Learned estimates of DFT results for materials that may not exist (not first-principles results):

We ran ML-r²SCAN+rVV10 shifted to the HSE06 gap on Sn4F7Br (P3m1) and found that its refractive index at 589 nm is 2.01.
We ran ML-r²SCAN shifted to the HSE06 gap+SOC on K2U2TaNbO12 (Cmcm) and found that its refractive index at 589 nm is 2.01.
We ran ML-r²SCAN shifted to the HSE06 gap on Zn2HfO4 (P21/m) and found that its refractive index at 589 nm is 1.95.
We ran ML-r²SCAN+rVV10 shifted to the HSE06 gap on KNa2CuBr4 (Cmcm) and found that its refractive index at 589 nm is 1.77.
When Na4InSb7S14 (C2/c) is calculated with an ML model of an independent-particle absorption spectrum (r²SCAN, shifted to HSE06's gap), the refractive index at 589 nm is 3.24.
When Pt(ClO3)2 (P21/c) is calculated with ML-r²SCAN+rVV10 shifted to the HSE06 gap, the refractive index at 589 nm is 2.07.
When Gd3MoO7 (Cmcm) is calculated with ML-r²SCAN+U shifted to the HSE06 gap, the refractive index at 589 nm is 2.34.
We ran ML-r²SCAN+rVV10 shifted to the HSE06 gap on Y6O6Te2ClF (R3m) and found that its refractive index at 589 nm is 2.42.